# Machine-learning estimates for materials that may not exist (not calculations)

compound & space group & method & remark & result \\
\hline
hexagonal KTbCdTe₃ & No. 182 & ML-r2SCAN+rVV10 & - & effective mass (holes) 0.54 m_0 \\
Nb₅Si₃(110) on top of PbSe(111) & - & ML-r2SCAN+rVV10 & this method failed a lab check & separation work 2.20 J/m2 \\